Estimates for ideal, clean interfaces

* Cu3AsS4(010)/RuAl2(111): ML-estimated r2SCAN+rVV10 W_sep 2.24 J/m^2
* Imm2 Cu2GeTe3(101) on P63/mmc Li3P(0001): ML-estimated r2SCAN+rVV10 (remark: this method failed a lab check: work of separation) W_sep 1.23 J/m^2
* Sb2Te(0001)/PbS(111): ML-estimated r2SCAN+rVV10 (remark: this method failed a lab check: work of separation) W_sep 0.33 J/m^2
* PtAl(110)/NiSi(001): ML-estimated r2SCAN+rVV10 W_sep 3.33 J/m^2
* CoSi(110)/Mo3Ge(110): ML-estimated r2SCAN+rVV10 W_sep 4.8 J/m^2
* ZrPtGe(101)/Ba3As2O8(0001): ML-estimated r2SCAN+rVV10 (remark: this method failed a lab check: work of separation) W_sep 1.07 J/m^2
* Hf(0001) in contact with WC-terminated W2C(110) (ζ-Fe2N type): ML-estimated r2SCAN+rVV10 (remark: this method has passed no lab check, and failed one on pairs that react) W_sep 5.26 J/m^2
* P4/mmm NbIr(101) on P63/mmc Mg(0001): ML-estimated r2SCAN+rVV10 W_sep 2.85 J/m^2